These calculated values have been blurred a little, so none is exact

When the interstitial La atom carrying total charge +3 in monoclinic HfO2 is calculated with approximate r2SCAN (remark: In r2SCAN a form with the displaced host atom further from the guest, or the host further rearranged, lies up to 0.1 eV below the lowest compact form), the rate-limiting migration barrier (along [1 1 0]) is 2.26 eV.

When Mg migration by the interstitial mechanism in Al2O3 [C2/m] (θ-phase, charge +2) is calculated with approximate r2SCAN, the migration barrier (along [0 1 0]) is 0.12 eV.

When a complex of oxygen at a nitrogen site and oxygen replacing a nitrogen atom in wurtzite GaN [P63mc] is calculated with approximate HSE06, the energy lowering upon pairing, O_N(+1) + O_N(+1) → O_N–O_N(+2) is -0.47 eV.

We ran approximate HSE06 on a complex of carbon replacing a silicon atom and substitutional oxygen on the carbon sublattice in 4H-SiC and found that its association energy for C_Si(0) + O_C(+1) → C_Si–O_C(+1) is 1.81 eV.